Calculated results with some random noise added

Formula	Case	Functional	Binding energy (positive if they attract) (between neutral defects) [eV]
diamond cubic Si	F_i-S_Si	approximate HSE06	2.15